{"compound": "rhombohedral Hf8PdSb4Se8", "space_group": "R-3m", "method": "ML-r²SCAN", "shear modulus [GPa]": 32}
{"compound": "triclinic Sc3AuO6", "space_group": "P-1", "method": "ML-r²SCAN", "shear modulus [GPa]": 74}
{"compound": "Hf4Ta2PdAu", "space_group": "R3", "method": "ML-r²SCAN", "shear modulus [GPa]": 53}
{"compound": "orthorhombic Rh2Au9", "space_group": "Fmmm", "method": "ML-r²SCAN", "shear modulus [GPa]": 27}